Machine-learning estimates, not calculations

We ran ML-HSE06 on one Si atom in place of a host C atom next to substitutional Mg on the Si site in 4H-SiC and found that its binding energy associated with Mg_Si(+1) + Si_C(+1) + h⁺ → Mg_Si–Si_C(+3) is 2.82 eV. When interstitial As diffusion in HfO2 [P21/c] (monoclinic, charge +5) is calculated with ML-predicted HSE06, the kinetic barrier to long-range diffusion is 2.9 eV. We ran ML-HSE06 on the nearest-neighbour configuration of Cl substituting for N and substitutional Ti on the Al site in w-AlN and found that its binding energy of the pair in charge state 0 is 1.46 eV. We ran ML-predicted HSE06 on a single Sr atom replacing Hf and the Se_O substitutional defect side by side in hafnon, HfSiO4 (remark: shallow levels aren't counted) and found that its 0/-1 charge-state transition energy above the VBM is 2.27 eV. We ran ML-HSE06 on Ag at a site normally held by Si and In occupying one Si site on neighbouring sites in diamond cubic Si and found that its binding energy (positive if they attract) (Ag_Si(0) + In_Si(-1) → Ag_Si–In_Si(-1)) is 0.87 eV. When P substituting O and migrating via a O vacancy [+1] in In2O3 [Ia-3] (bixbyite) is calculated with surrogate r2SCAN, the migration barrier is 2.31 eV. We ran ML-estimated HSE06 on a complex of Si substituting for Al and Li at a site normally held by Al at nearest-neighbour separation in α-Al2O3 and found that its binding energy (attraction positive) for Li_Al(-2) + Si_Al(-1) → Li_Al–Si_Al(-3) is -0.32 eV. When Li at a Ga site paired with a P atom occupying a Ga site in wurtzite GaN [P63mc] is calculated with surrogate HSE06, the binding energy of the 0 complex is 2.12 eV. We ran estimated r²SCAN on vanadium migration by the interstitial mechanism in ZrO2 [P21/c] (monoclinic, charge +3) and found that its migration barrier is 2.31 eV. We ran surrogate HSE06 on a nearest-neighbor pair of a Co interstitial and Cl substituting for O in rutile GeO2 and found that its neutral complex dissociation energy is -0.21 eV. When mobile interstitial W, q = +2 in tetragonal SrTiO3 is calculated with surrogate r2SCAN, the long-range migration barrier is 1.86 eV. When a single B atom replacing Ga directly beside the Li_Ga substitutional defect in zinc-blende GaAs [F-43m] is calculated with surrogate HSE06, the binding energy (positive if they attract) (B_Ga(0) + Li_Ga(0) → B_Ga–Li_Ga(0)) is 0.14 eV. When a complex of Sb on the Ga site and W at a Ga site in β-Ga2O3 [C2/m] is calculated with ML-estimated HSE06, the charge-conserving binding energy for Sb_Ga(+2) + W_Ga(+1) → Sb_Ga–W_Ga(+3) is -0.62 eV. When Mg on Si's site next to Zn on Si's site in α-quartz SiO2 is calculated with surrogate HSE06, the fixed-charge binding energy (q = -2) is 0.9 eV. We ran surrogate HSE06 on migration of interstitial Li in WS2 [P63/mmc] (bulk 2H, charge +1) and found that its migration barrier is 0.55 eV. When Ru on interstitial sites with charge +2 in GaP (zinc-blende) is calculated with ML-predicted HSE06, the long-range migration barrier is 1.43 eV. We ran estimated r²SCAN on diffusion of interstitial vanadium in cubic SiGe [No. 216] (ordered zinc-blende, neutral) and found that its migration barrier is 1.44 eV.